Estimates, from a fitted model

At room temperature, SiB<sub>2</sub>Pt<sub>5</sub> has an ML-estimated C11 of 270 GPa.